Surrogate-model predictions

| Compound | Functional | Remark | Work of separation [J/m²] |
|---|---|---|---|
| Al(001) coating on LiYF4(101) | ML-r2SCAN+rVV10 | this method failed a lab check: a work of adhesion's change between two substrates | 0.38 |
| P21212 Pd7Se4(110) on I4/mmm WSi2(101) | ML-r2SCAN+rVV10 | - | 2.53 |
| orthorhombic SrNbO3(100)/cubic La2O3(110) junction | ML-r2SCAN+rVV10 | this method failed a lab check: work of separation | 1.4 |
| cubic YIr2(111)/ε-GaSe(0001) junction | ML-r2SCAN+rVV10 | this method failed a lab check: work of separation | 1.47 |
| rhombohedral Ca2Pt3O8(0001)/cubic SnF3(111) junction | ML-r2SCAN+rVV10 | - | 1.2 |
| Td-TaIrTe4(001)/orthorhombic FeAl6(111) junction | ML-r2SCAN+rVV10 | - | 0.61 |
| hexagonal Mg(10-11)/cubic SrTiO3(110) junction | ML-r2SCAN+rVV10 | this method failed a lab check: work of separation | 1.18 |
| P-62m Pt2Ge(10-10) on Fm-3m InTe(100) | ML-r2SCAN+rVV10 | - | 1.53 |
| trigonal PtS2(0001)/antiperovskite Na3OCl(110) junction | ML-r2SCAN+rVV10 | - | 0.46 |
| chalcopyrite CuBS2(101)/monoclinic Gd3BiO3(001) junction | ML-r2SCAN+rVV10 | - | 1.11 |
| δ-Ni2Si(100)/bcc Nb(100) junction | ML-r2SCAN+rVV10 | - | 4.64 |
| P4/mmm FePt(101) on P21/m V2O5(001) | ML-r2SCAN+rVV10 | this method failed a lab check: work of separation | 1.06 |
| fcc Pd(100)/orthorhombic CaZrO3(001) junction | ML-r2SCAN+rVV10 | this method failed a lab check: work of separation | 1.53 |
| trigonal ZrTe2(0001)/cubic Ti2C(111) junction | ML-r2SCAN+rVV10 | - | 2.2 |
| cubic MgS(100)/cubic antiperovskite K3AuO(100) junction | ML-r2SCAN+rVV10 | - | 0.38 |
| cubic Cu3Au(111)/hexagonal Mg(10-10) junction | ML-r2SCAN+rVV10 | - | 2.27 |
| P63/mmc NiSb(10-10) on I4/mcm Fe2B(001) | ML-r2SCAN+rVV10 | - | 2.66 |
| Pm-3m Cu3Au(110) on Cmcm TiSi2(010) | ML-r2SCAN+rVV10 | - | 3.58 |
| hexagonal NiSb(10-10)/monoclinic ZnAs2(100) junction | ML-r2SCAN+rVV10 | this method failed a lab check: work of separation | 0.65 |
| cubic ScPd3(110)/rhombohedral SmSI(0001) junction | ML-r2SCAN+rVV10 | this method failed a lab check: work of separation | 0.83 |
| rhombohedral Sr3P2O8(01-12)/tetragonal HfO2(100) junction | ML-r2SCAN+rVV10 | - | 1.8 |
| P42/mnm CrO2(101) on C2/m TaAs2(20-1) | ML-r2SCAN+rVV10 | - | 1.62 |
| B2 TbMg(100)/antifluorite Rh2P(100) junction | ML-r2SCAN+rVV10 | - | 4.65 |
| hexagonal NbSe2(0001)/cubic MgPd(110) junction | ML-r2SCAN+rVV10 | - | 1.57 |